Properties predicted by machine learning for known or invented materials (not calculations).

ML-r2SCAN meta-GGA gives Sr2YOsO6 [Fm-3m] (absolute temperature 300 K) a 90% quantile of the κL-weighted phonon frequency distribution of 216 cm^-1. ML-r²SCAN+rVV10 predicts that NaDyZnTe3 [Cmcm] (absolute temperature 300 K) has a 90% quantile of the κL-weighted phonon frequency distribution of 90 cm^-1. ML-r²SCAN+rVV10 gives Na8Lu7ScSe2S14 [P-1] (absolute temperature 300 K) a 90% quantile of the κL-weighted phonon frequency distribution of 114 cm^-1. ML-r²SCAN+U gives Sc2NiPdO6 [P21/c] (at 300 K) a 90% quantile of the κL-weighted phonon frequency distribution of 247 cm^-1. ML-r²SCAN+rVV10 predicts that Na2AlAgRh2Cl12 [C2/c] (absolute temperature 300 K) has a 90% quantile of the κL-weighted phonon frequency distribution of 80 cm^-1. ML-r²SCAN+U gives PbMg4O8 [C2/m] (absolute temperature 300 K) a 90% quantile of the κL-weighted phonon frequency distribution of 237 cm^-1. ML-r²SCAN+U gives NiZnMnO4 [Imma] (absolute temperature 300 K) a 90% quantile of the κL-weighted phonon frequency distribution of 189 cm^-1. ML-r²SCAN+rVV10 predicts that Ca6Mg3SbN5 [C2] (at 300 K) has a 90% quantile of the κL-weighted phonon frequency distribution of 229 cm^-1. ML-r²SCAN+U gives CoGaTeO6 [C2/c] (absolute temperature 300 K) a 90% quantile of the κL-weighted phonon frequency distribution of 205 cm^-1. ML-r²SCAN+U predicts that Sr3Mn2ZrO9 [P63/mmc] (at 300 K) has a 90% quantile of the κL-weighted phonon frequency distribution of 341 cm^-1. ML-r²SCAN+U predicts that InV(PS4)2 [C2/m] (absolute temperature 300 K) has a 90% quantile of the κL-weighted phonon frequency distribution of 131 cm^-1. ML-r2SCAN meta-GGA gives In6Ga7BiP14 [R3] (absolute temperature 300 K) a 90% quantile of the κL-weighted phonon frequency distribution of 98 cm^-1. ML-r²SCAN+U gives Ba2Co2O5 [P1] (absolute temperature 300 K) a 90% quantile of the κL-weighted phonon frequency distribution of 166 cm^-1. ML-r²SCAN+U predicts that Lu2NiPdO6 [P21/c] (absolute temperature 300 K) has a 90% quantile of the κL-weighted phonon frequency distribution of 178 cm^-1. ML-r2SCAN meta-GGA predicts that AgP2 [P21/c] (at 300 K) has a 90% quantile of the κL-weighted phonon frequency distribution of 190 cm^-1. ML-r2SCAN meta-GGA gives CuGaCr4S8 [F-43m] (absolute temperature 300 K) a 90% quantile of the κL-weighted phonon frequency distribution of 133 cm^-1. ML-r²SCAN+U predicts that SrNiPt3O8 [R-3m] (absolute temperature 300 K) has a 90% quantile of the κL-weighted phonon frequency distribution of 184 cm^-1. ML-r2SCAN meta-GGA gives Ba7SiSn2Sb6 [P-1] (at 300 K) a 90% quantile of the κL-weighted phonon frequency distribution of 61.1 cm^-1. ML-r²SCAN+rVV10 gives Al28CdAs21P15Se7 [Amm2] (absolute temperature 300 K) a 90% quantile of the κL-weighted phonon frequency distribution of 137 cm^-1. ML-r2SCAN meta-GGA predicts that CaTiO3 (calcium titanate) [R-3] (absolute temperature 300 K) has a 90% quantile of the κL-weighted phonon frequency distribution of 225 cm^-1. ML-r²SCAN+U gives KNb(PO4)2 [R-3] (absolute temperature 300 K) a 90% quantile of the κL-weighted phonon frequency distribution of 388 cm^-1. ML-r2SCAN meta-GGA gives Na2SnSe3 [C2/c] (absolute temperature 300 K) a 90% quantile of the κL-weighted phonon frequency distribution of 111 cm^-1. ML-r²SCAN+U predicts that MgTi2O5 (magnesium dititanate) [C2/c] (absolute temperature 300 K) has a 90% quantile of the κL-weighted phonon frequency distribution of 267 cm^-1. ML-r2SCAN meta-GGA predicts that Lu3(TeO6)(BO3) [P63] (absolute temperature 300 K) has a 90% quantile of the κL-weighted phonon frequency distribution of 126 cm^-1.